Estimates, from a fitted model

Columns: ML-estimated electron effective mass [m₀]; ML-estimated thermal conductivity [W/(m K)]; ML-estimated bulk modulus [gigapascals]; ML-estimated band gap [eV]; ML-estimated atomic volume [Å³/atom]
K0.1Rb2.9BS3: 0.9, 0.73, 16.0, 3.40, 30.2
SrCa3P4S14: 2.0, 1.25, 35.2, 3.30, 22.9
RbCd2I5: 0.36, 0.386, 11.7, 3.14, 40.9
CaAlSnPO7: 0.55, 2.77, 115, 5.65, 11.79
SbTeCl: 0.29, 1.17, 26.3, 1.37, 30.3
Cd0.6Fe0.4Se: 1.5, 2.13, 49.8, 1.48, 25.2
K4Li3Sb2F13: 1.7, 0.91, 30.0, 5.28, 14.88
Sr2GePbO6: 0.38, 2.41, 153, 2.32, 12.93
Ta2.99P0.01I7: 2.0, 1.11, 21.2, 0.84, 33.6
RbGaTe2: 0.35, 1.16, 17.7, 1.70, 35.5
GeC: 0.38, 536, 198, 2.58, 11.92
SrAlFeO4: 13, 3.73, 94, 2.97, 14.07
Cd0.6Mg0.4Se: 0.17, 2.87, 51, 2.63, 27.1
Ba3GaHO4: 1.0, 1.31, 64, 3.99, 17.48
C0.3Si0.7: 0.33, 60, 155, 1.34, 13.24
AlZn2FeO5 (P63/mmc, hexagonal): 7.8, 7.8, 175, 2.35, 10.50
MgSnSb2: 0.064, 4.02, 43.9, 0.69, 33.6
B2Se3: 0.72, 8.7, 18.3, 2.29, 22.0
CaP4: 0.71, 3.05, 46.5, 1.22, 21.1
Ga2Br5: 0.57, 1.28, 10.3, 4.21, 32.6
chalcopyrite CdSiSb2: 0.051, 4.58, 56, 0.97, 29.2
SbSnCl: 0.34, 4.15, 31.4, 1.41, 28.9
Te0.95W0.05O2: 1.7, 1.95, 51, 3.43, 14.69
ErZnFeO4: 4.6, 4.98, 159, 2.22, 11.90